Estimated by a model fitted to DFT

Within ML-estimated r2SCAN+rVV10, the MgBe2N2 (0001)/cubic C (111) interface is found to have a work of separation W_sep of 2.76 J m-2.

Within ML-estimated r2SCAN+rVV10, the Sc2C (0001)/AcH2 (111) interface is found to have a work of separation W_sep of 1.56 J m-2.

Within ML-estimated r2SCAN+rVV10, the PtTe2 (0001)/ZnSe (111)B interface (remark: this method failed a lab check: work of separation) is found to have a work of separation W_sep of 0.5 J m-2.

the SrMnO3 (111)/rhombohedral LaAlO3 (0001) interface was studied in ML-estimated r2SCAN+rVV10, where its work of separation W_sep equals 1.99 J m-2.

Within ML-estimated r2SCAN+rVV10, the Co2MnGa (100)/Mo2B (001) interface is found to have a work of separation W_sep of 5.98 J m-2.

Within ML-estimated r2SCAN+rVV10, the ScB2 (11-20)/TaN (10-11) [P-62m] interface is found to have a work of separation W_sep of 3.71 J m-2.

the CuAlTe2 (110)/KI (100) interface was studied in ML-estimated r2SCAN+rVV10, where its work of separation W_sep equals 0.24 J m-2.

the Ni3B (001)/In (110) interface was studied in ML-estimated r2SCAN+rVV10, where its work of separation W_sep equals 2.85 J m-2.

Within ML-estimated r2SCAN+rVV10, Ba (110) bonded to ScN (001) (remark: this method failed its lab check) is found to have a work of separation W_sep of 0.66 J m-2.

the BaMg2P2 (0001)/YTaO4 (001) interface was studied in ML-estimated r2SCAN+rVV10, where its work of separation W_sep equals 0.94 J m-2.

Within ML-estimated r2SCAN+rVV10, P42/mnm CrO2(100) on P213 CoSi(100) is found to have a work of separation W_sep of 2.18 J m-2.

Within ML-estimated r2SCAN+rVV10, P4/mmm NbIr(100) on F-43m CuI(100) (remark: this method failed a lab check: work of separation) is found to have a work of separation W_sep of 1.66 J m-2.

the Cu2CdGeSe4 (001)/LaOBr (001) interface was studied in ML-estimated r2SCAN+rVV10, where its work of separation W_sep equals 0.36 J m-2.

the Pd3Sn (111)/InGaO3 (0001) interface was studied in ML-estimated r2SCAN+rVV10 (remark: this method failed a lab check: work of separation), where its work of separation W_sep equals 1.18 J m-2.

Within ML-estimated r2SCAN+rVV10, R-3m MgAl2Se4(0001) on P63mc CdBr2(0001) is found to have a work of separation W_sep of 0.23 J m-2.

I4/mmm In(110) on Pm-3m Ba3SnO(111) was studied in ML-estimated r2SCAN+rVV10, where its work of separation W_sep equals 1.41 J m-2.

Within ML-estimated r2SCAN+rVV10, the MnPd (110)/InSb (110) interface (remark: this method failed a lab check: work of separation) is found to have a work of separation W_sep of 1.86 J m-2.

the SiTe2 (10-10)/RbLaO2 (0001) interface was studied in ML-estimated r2SCAN+rVV10 (remark: this method failed a lab check: work of separation), where its work of separation W_sep equals 0.51 J m-2.

the PrCd (100)/YSi (111) interface was studied in ML-estimated r2SCAN+rVV10, where its work of separation W_sep equals 1.83 J m-2.

the Nb5Ge3 (101)/β-Co (100) interface was studied in ML-estimated r2SCAN+rVV10, where its work of separation W_sep equals 4.12 J m-2.

Within ML-estimated r2SCAN+rVV10, P42/mnm CoGa3(100) on Fm-3m Pt(100) is found to have a work of separation W_sep of 4.42 J m-2.

P6/mmm HfB2(10-11) on I4/mmm WSi2(001) was studied in ML-estimated r2SCAN+rVV10, where its work of separation W_sep equals 3.45 J m-2.

Within ML-estimated r2SCAN+rVV10, the Ti5Se4 (110)/TiN (100) interface is found to have a work of separation W_sep of 1.04 J m-2.

Within ML-estimated r2SCAN+rVV10, the V3Sb (100)/Pd (100) interface is found to have a work of separation W_sep of 4.41 J m-2.